Estimates for ideal, clean interfaces

Crystal & Functional & Remark & Work of separation [J/m²] \\
\hline
molybdenum mononitride (10−10) covered by potassium(110) & surrogate r2SCAN+rVV10 & this method has passed no lab check, and failed one on pairs that react & 1.04 \\
nickel(100) grown on TaRu(101) & surrogate r2SCAN+rVV10 & - & 4.94 \\
Fm-3m Pt(100) on P63/mcm Zr5Al3C(0001) & surrogate r2SCAN+rVV10 & - & 5.57 \\
lanthanum oxyfluoride (101) grown on tungsten disulfide (0001) & surrogate r2SCAN+rVV10 & - & 0.36 \\
Ga2AsP(112) [zincblende (110)] grown on cesium chloride (110) & surrogate r2SCAN+rVV10 & - & 0.3 \\
Ba3As2O8(01-12) grown on bismuth sulfide (100) & surrogate r2SCAN+rVV10 & - & 0.51 \\
Bi3Se4(0001) grown on Al5C3N(0001) & surrogate r2SCAN+rVV10 & this method failed a lab check: work of separation & 0.36 \\
Ni3Sn4(001) grown on lead sulfide (110) & surrogate r2SCAN+rVV10 & this method failed a lab check: work of separation & 1.07 \\
hafnium diboride (10-11) grown on trinickel silicide (111) & surrogate r2SCAN+rVV10 & - & 4.12 \\
ScAlN2(110) [wurtzite (10-10)] grown on thulium oxyiodide (001) & surrogate r2SCAN+rVV10 & - & 0.39 \\
zirconium monosulfide (001) grown on YIr2(110) & surrogate r2SCAN+rVV10 & - & 2.7 \\
praseodymium dihydride (111) grown on nickel germanide (101) & surrogate r2SCAN+rVV10 & - & 2.18 \\